Surrogate-model predictions

## rutile titanium dioxide, niobium-copper pair (Nb_Ti–Cu_i)
ML-HSE06 results
binding energy (positive if they attract) (Nb_Ti(+1) + Cu_i(+2) → Nb_Ti–Cu_i(+3)): -0.02 eV

## 3C-silicon carbide, arsenic-phosphorus pair (As_C–P_Si)
estimated HSE06 results
binding energy (positive if they attract) (As_C(+1) + P_Si(+1) → As_C–P_Si(+2)): -0.46 eV

## low quartz (silica), interstitial hydrogen complexed with interstitial vanadium
ML-HSE06 results
binding energy (positive if they attract) (between neutral defects): 3.34 eV

## bixbyite indium oxide (Ia-3), scandium-zinc pair (Sc_In–Zn_In)
surrogate HSE06 results
binding energy (positive if they attract) (Sc_In(0) + Zn_In(+1) → Sc_In–Zn_In(+1)): 0.36 eV

## m-hafnium oxide, tantalum-tungsten pair (Ta_Hf–W_Hf)
estimated HSE06 results
binding energy (positive if they attract) (Ta_Hf(-1) + W_Hf(-1) + e⁻ → Ta_Hf–W_Hf(-3)): 0.18 eV

## germanium, oxygen-oxygen pair (O_i–O_i)
ML-estimated HSE06 results
binding energy (positive if they attract) (O_i(0) + O_i(0) → O_i–O_i(0)): 0.6 eV

## magnesium oxide, aluminum-phosphorus pair (Al_Mg–P_O)
surrogate HSE06 results
binding energy (positive if they attract) (Al_Mg(+1) + P_O(+5) → Al_Mg–P_O(+6)): -1.24 eV

## c-boron nitride, arsenic-hafnium pair (As_B–Hf_B)
ML-estimated HSE06 results
binding energy (positive if they attract) (between neutral defects): 1.19 eV

## cubic diamond (carbon), silicon-chromium pair (Si_C–Cr_i)
estimated HSE06 results
binding energy (positive if they attract) (Si_C(0) + Cr_i(0) → Si_C–Cr_i(0)): 0.79 eV

## romarchite (tin monoxide), gallium-scandium pair (Ga_Sn–Sc_Sn)
estimated HSE06 results
binding energy (positive if they attract) (Ga_Sn(-1) + Sc_Sn(-1) → Ga_Sn–Sc_Sn(-2)): -0.16 eV

## theta-alumina (C2/m), potassium-lutetium pair (K_Al–Lu_Al)
ML-estimated HSE06 results
binding energy (positive if they attract) (K_Al(-2) + Lu_Al(0) → K_Al–Lu_Al(-2)): 0.18 eV

## zinc oxide, rhenium-scandium pair (Re_Zn–Sc_Zn)
ML-predicted HSE06 results
binding energy (positive if they attract) (between neutral defects): -0.35 eV